Estimates for ideal, clean interfaces

| formula | functional | remark | work of separation [J/m²] |
|---|---|---|---|
| SiO2 (001) (I-42d) covered by KAlF4 (001) (P4/mbm) | surrogate r2SCAN+rVV10 | - | 1.34 |
| K2Te (111) (Fm-3m) covered by MgO (100) (Fm-3m) | surrogate r2SCAN+rVV10 | - | 0.28 |
| Zn2PN3 (100) (Cmc21) covered by Zr (10-10) (P63/mmc) | surrogate r2SCAN+rVV10 | this method failed a lab check: work of separation | 2.93 |
| NbP (001) (I41md) covered by SrPd2 (100) (Fd-3m) | surrogate r2SCAN+rVV10 | - | 2.95 |
| Ta2O5 (110) (B-type pentoxide type)/AgMg (110) interface | surrogate r2SCAN+rVV10 | this method failed a lab check: a work of adhesion's change between two substrates | 1.32 |
| Ta6S (10-1) (C2/c) covered by TiRu (110) (Pm-3m) | surrogate r2SCAN+rVV10 | - | 4.06 |
| NbGa3 (112) (I4/mmm) covered by AlTi4N3 (0001) (P63/mmc) | surrogate r2SCAN+rVV10 | - | 4.05 |
| CaMgC2O6 (10-14) (R-3) covered by TeO2 (100) (P41212) | surrogate r2SCAN+rVV10 | - | 0.51 |
| Pnma ZrPtGe(100) on Fd-3m SrPd2(100) | surrogate r2SCAN+rVV10 | - | 3.03 |
| Ga2O3 (0001) (corundum structure)/Tl (0001) interface | surrogate r2SCAN+rVV10 | this method failed a lab check: a work of adhesion's change between two substrates | 0.84 |
| Ni(001) on GeO2(101) (rutile structure) | surrogate r2SCAN+rVV10 | this method failed a lab check: a work of adhesion's change between two substrates | 2.23 |
| SrMg2Sb2 (0001) (P-3m1) covered by BaZrO3 (100) (Pm-3m) | surrogate r2SCAN+rVV10 | - | 1.29 |